Machine-learning estimates, not calculations

trigonal CaZn2As2(0001) on top of trigonal magnesium chloride (0001) was studied in estimated r²SCAN+rVV10, where its work of separation W_sep equals 0.2 J m⁻².